## Sr3Ga2Sn2O10 [P212121]
ML-r²SCAN results
remark: without LO-TO splitting
highest zone-center phonon: 773 cm⁻¹

## V1 Zn2 [Fddd, No. 70]
ML-r²SCAN results
shear modulus: 63 GPa

## Ga2 O2 S5 Sb4 Te2 [I41md, No. 109]
ML-r²SCAN, quasi-harmonic to first order results
mean linear thermal expansion at 300 K by r2SCAN: 14 10⁻⁶/K

## Pu1 Rb2 Te4 Y1 [P2/m, No. 10]
ML-r²SCAN+rVV10 results
hole mass: 0.8 m_e

## Al2 Au4 Ga1 V1 [Fm-3m, No. 225], neutral Ga vacancy (Vac(Ga)), gallium chemical potential at its upper limit
ML-r²SCAN results
formation energy: 0.3 eV

## Cu(Rh) alloy at 850 K
ML-r²SCAN results
free energy of segregation to grain boundaries: -0.1 eV

## La4 Si3 Te12 [R3c, No. 161]
ML-r²SCAN results
remark: without LO-TO splitting
highest zone-center phonon: 355 cm⁻¹

## Hf3Cr on amorphous Al2O3
ML-r²SCAN results
remark: a learned potential made the glass
unrelaxed work of separation: 3.8 J/m²

## LaAlxSc1−xO3 (x = 0.75)/BaxPb1−xHfO3 (x = 0.5) heterostructure on a (001) GdScO3 substrate
an ML model of a dielectric-dependent hybrid with spin–orbit coupling results
remark: this method failed a lab check
electron barrier from the first layer into the second: -1.5 eV

## C2 Ru1 Ta1 [R-3m, No. 166], (01-12) slab
ML-r²SCAN results
surface energy: 1.8 J/m²

## B3 Fe2 O9 Tl1 [P1, No. 1]
ML-r²SCAN results
estimated band gap: 1.6 eV

## InxGa1−xAs (x = 0.125)/AlP1−xSbx (x = 0.0625) heterostructure on a (001) AlAs0.4375P0.5625 substrate
ML-HSE06 with spin–orbit coupling results
remark: this method failed a lab check
hole barrier from the first layer into the second: 0.9 eV

## KOH·H2O [Cmc21, No. 36]
ML-r²SCAN results
electron effective mass: 0.5 electron masses

## Mo1 Ni1 O6 Sr2 [C2/m, No. 12], (31-2) slab, from the bulk band edges
ML-r²SCAN+U results
ionization energy: 6.5 eV

## CoF3 [R-3c], Ti on Co's site
ML-HSE06 results
remark: further charges may be stable
transition level above valence band (+1/0): 3.2 eV

## amorphous Si-Al-B-O-N (cation ratio Si:Al:B = 44:37:19, N/(N+O) = 0.5)
ML-r²SCAN with HSE06's shift results
remark: a learned potential made the glass; this method failed a lab check
estimated Tauc gap: 5.1 eV

## Au2 Cu3 Sb5 Ti3 [P4/nmm, No. 129], Au and Sb on each other's sites, charge: 0
ML-r²SCAN results
energy to exchange two nearby atoms: 1.2 eV

## AlxGa1−xAs (x = 0.1875)/In0.5Ga0.5As0.875P0.125 heterostructure on a (110) InP substrate
ML-HSE06 with spin–orbit coupling results
remark: this method failed a lab check
hole barrier from the first layer into the second: 0.1 eV

## Ba3 Se5 V1 [Cm, No. 8]
ML-HSE06 results
estimated band gap: 1.4 eV

## K1 Ni1 P1 S4 [P-1, No. 2]
ML-r²SCAN+rVV10 results
electron effective mass: 2.1 electron masses

## monoclinic MoO2(010) contact to GeO2(101) [I-42d]
ML-r²SCAN+rVV10 with HSE06 band edges results
remark: this method failed a lab check
electron barrier: 1.8 eV

## C5 Pt1 S24 Zr6 [P-31m, No. 162], temperature: 300
ML-r²SCAN+rVV10 results
mean lattice thermal conductivity with one isotope of each element at 300 K by the Boltzmann equation in r2SCAN: 1.1 W/(m K)

## Ba5 Ca1 O6 [C2/m, No. 12]
ML-r²SCAN results
mean lattice thermal conductivity with one isotope of each element at 300 K by the Boltzmann equation in r2SCAN: 1.8 W/(m K)

## graţianite (Bi2MnS4)
ML-HSE06 results
electronic permittivity: 9

## β-Al0.5In0.25Ga1.25O3/β-Al0.5Ga1.5O3 on β-Al0.75In0.25GaO3(−201)
an ML model of a dielectric-dependent hybrid with spin–orbit coupling results
remark: this method failed a lab check
electron barrier from the first layer into the second: 0.0 eV

## 2L-HfNBr (SG 59)
ML-r²SCAN+rVV10 results
remark: this method failed a lab check
work of separation: 0.25 J/m²

## Zn2Ru5InP2 [P4/mbm]
ML-r²SCAN results
plasma frequency: 3.4 eV

## monoclinic CaGa2O4, (100) slab
ML-r²SCAN results
ionization energy: 5.9 eV

## Se5 Th2 [Pbcn, No. 60], Cl-on-Se substitution (Cl(Se)), growth conditions most conducive to defect formation
ML-r²SCAN with HSE06 band edges results
remark: further charges may be stable
formation energy with Fermi level in mid gap: 1.0 eV

## NaCuSnTe2 [Pnma]
ML-r²SCAN results
electronic permittivity: 14

## Co3 Fe1 [P63/mmc, No. 194]
ML-r²SCAN results
mean linear thermal expansion at 300 K: 12 ppm/K

## Fr2Ga2P2O [C2/m]
ML-r²SCAN+rVV10 results
electron effective mass: 0.3 electron masses